{"formula": "C18H24N4O8Ba2", "sg": "P-1, triclinic", "xc": "ML-r2SCAN+rVV10", "energy spacing of the two uppermost valence bands [eV]": 0.020}
{"formula": "Si3Y", "sg": "Pm-3n, cubic", "xc": "ML-DFT (r2SCAN)", "colour parameter L*": 85.6}
{"formula": "Ga5Pd4Sr2", "sg": "Fmmm, orthorhombic", "xc": "ML-DFT (r2SCAN)", "interband imaginary permittivity ε″ at 0.5 eV": 83}
{"formula": "barium peroxide", "sg": "I4/mmm, tetragonal", "case": "F-for-O substitution", "xc": "ML-r2SCAN, against HSE06's band edges", "min(ET − EV, EC − ET) for the deepest defect level [eV]": 1.37}
{"formula": "Sr3Zn3Si", "sg": "C2/m", "xc": "ML-DFT (r2SCAN)", "transverse elastic wave velocity vt [km/s]": 2.14}
{"formula": "MnNi3Se5", "sg": "P6/mmm, hexagonal", "xc": "ML-r2SCAN+rVV10", "magnetization [T]": 0.035}
{"formula": "GaPt2Zn4", "sg": "F-43m, cubic", "xc": "ML-DFT (r2SCAN)", "mean ε2 over 800–2500 nm (interband only, no Drude term)": 33.5}
{"formula": "AlLaNi", "sg": "C2/m, monoclinic", "xc": "ML-DFT (r2SCAN)", "D_calc [g/cc]": 6.02}
{"formula": "Cu2InO6Ru", "sg": "C2/c, monoclinic", "xc": "ML-r2SCAN+U+rVV10", "lowest energy among non-FM spin configurations, referenced to FM [meV per magnetic atom]": -57}
{"formula": "non-crystalline Te0.47Ge0.26Se0.2Sb0.07", "xc": "ML-r2SCAN+rVV10", "remark": "a learned potential made the glass", "mean coordination number ⟨r⟩": 2.6}
{"formula": "SrCeIn4Si2Ni3", "sg": "P4/nmm", "xc": "ML-DFT (r2SCAN)", "lowest plasma frequency ωp [eV]": 2.23}